Machine-learning estimates, not calculations

Calculations on Mo on the Sr site paired with Si substituting for Sr in tetragonal SrTiO3 with surrogate HSE06 (remark: shallow levels aren't counted) yield a transition level above valence band (+1/0) of 3.14 eV. Calculations on the C_In-Zn_In pair in bixbyite In2O3 (space group Ia-3) with ML-HSE06 yield a binding energy (positive if they attract) (C_In(+1) + Zn_In(-1) → C_In–Zn_In(0)) of 0.76 eV. Calculations on the first-neighbour pair formed by the Na_i defect and the K_i defect in alpha-quartz SiO2 (space group P3221) with ML-estimated HSE06 (remark: shallow levels aren't counted) yield a +2/0 level, VBM-referenced of 5.13 eV. Calculations on the Fe_Hf-N_O pair in monoclinic HfO2 (space group P21/c) with ML-predicted HSE06 (remark: shallow levels aren't counted) yield a transition level above valence band (+1/-1) of 2.25 eV. With ML-HSE06, we obtain for B substituting for C paired with Be at a Si site in 3C-SiC (space group F-43m) (remark: shallow levels aren't counted) a -1/-2 level, VBM-referenced of 2.04 eV. Calculations on interstitial B diffusion in GeO2 (space group P42/mnm) (rutile, charge -1) with ML-estimated r2SCAN yield a migration energy of 1.8 eV. With ML-estimated r2SCAN, we obtain for vacancy-assisted Hf on Sc sites (with V_Sc) in charge state -2 in Sc2O3 (space group Ia-3) (bixbyite) a migration barrier of 3.22 eV. Calculations on a S atom occupying a N site paired with a W_Al substitution in wurtzite AlN (space group P63mc) with ML-estimated HSE06 yield a complex binding energy with E_F at the conduction band's bottom of 1.96 eV.